Rough figures, taken from calculations and perturbed at random

We ran approximate HSE06 on titanium incorporated on the hafnium sublattice next to calcium incorporated on the hafnium sublattice in monoclinic HfO2 in P21/c and found that its binding energy for Ca_Hf[-2] + Ti_Hf[0] → (Ca_Hf–Ti_Hf)[-2] (positive = bound) is 0.39 eV.
When an arsenic vacancy next to tin incorporated on the indium sublattice in CuAu-type InGaAs2 (an ordered alloy) is calculated with approximate HSE06, the binding energy for EF at midgap (positive = bound) is 0.02 eV.
We ran approximate HSE06 on Hf on Zr's site next to Si on Zr's site in monoclinic ZrO2 in P21/c and found that its binding energy for Hf_Zr[0] + Si_Zr[+1] → (Hf_Zr–Si_Zr)[+1] (positive = bound) is -0.33 eV.
We ran approximate HSE06 on an interstitial cobalt atom next to a substitutional zinc dopant in c-Si and found that its binding energy for EF at the VBM (positive = bound) is 0.63 eV.
When magnesium incorporated on the gallium sublattice next to hafnium incorporated on the gallium sublattice in β-Ga2O3 in C2/m is calculated with approximate HSE06, the binding energy for neutral defects (positive = bound) is 3.81 eV.
When a tungsten vacancy next to niobium incorporated on the tungsten sublattice in 2H-WSe2 is calculated with approximate HSE06, the binding energy for Nb_W[-1] + V_W[0] → (Nb_W–V_W)[-1] (positive = bound) is 0.28 eV.
When an interstitial hydrogen atom next to magnesium incorporated on the copper sublattice in Cu2O in Pn-3m is calculated with approximate HSE06 (remark: the host may rearrange around Mg_Cu–H_i(+1)), the binding energy for Mg_Cu[+1] + H_i[0] → (Mg_Cu–H_i)[+1] (positive = bound) is 0.48 eV.
When a silicon–nitrogen divacancy in beta-Si3N4 in P63/m is calculated with approximate HSE06 (remark: v_Si can rearrange into a lower defect), the binding energy for V_N[+1] + V_Si[0] → (V_N–V_Si)[+1] (positive = bound) is 3.5 eV.
When magnesium incorporated on the aluminum sublattice next to magnesium incorporated on the aluminum sublattice in rhombohedral perovskite LaAlO3 is calculated with approximate HSE06, the binding energy for Mg_Al[-1] + Mg_Al[-1] → (Mg_Al–Mg_Al)[-2] (positive = bound) is -0.48 eV.
We ran approximate HSE06 on nitrogen incorporated on the oxygen sublattice next to carbon incorporated on the silicon sublattice in α-quartz SiO2 (remark: C_Si–N_O(+2) has rearranged away from the named sites) and found that its binding energy for C_Si[+1] + N_O[+1] → (C_Si–N_O)[+2] (positive = bound) is 1.76 eV.
We ran approximate HSE06 on Sc on Mg's site next to Ti on Mg's site in MgO in Fm-3m and found that its binding energy for Sc_Mg[+1] + Ti_Mg[0] → (Sc_Mg–Ti_Mg)[+1] (positive = bound) is 0.14 eV.
When As on Si's site next to a vacancy of Si in 4H-SiC in P63mc is calculated with approximate HSE06 (remark: As_Si–v_Si can rearrange into a lower defect; v_Si can rearrange into a lower defect), the binding energy for As_Si[+1] + V_Si[-3] → (As_Si–V_Si)[-2] (positive = bound) is 1.48 eV.
We ran approximate HSE06 on an interstitial hydrogen atom next to aluminum incorporated on the germanium sublattice in rutile GeO2 in P42/mnm and found that its binding energy for Al_Ge[-1] + H_i[+1] → (Al_Ge–H_i)[0] (positive = bound) is 0.84 eV.
When Zn on Al's site next to Zn on Al's site in wurtzite AlN in P63mc is calculated with approximate HSE06, the binding energy for neutral defects (positive = bound) is 0.11 eV.
We ran approximate HSE06 on Li on Zn's site next to N on O's site in InGaZnO4 in P2/m (an ordered alloy) and found that its binding energy for EF at midgap (positive = bound) is 0.36 eV.
We ran approximate HSE06 on Ge on C's site next to O on C's site in C in Fd-3m and found that its binding energy for Ge_C[0] + O_C[0] → (Ge_C–O_C)[0] (positive = bound) is 1.92 eV.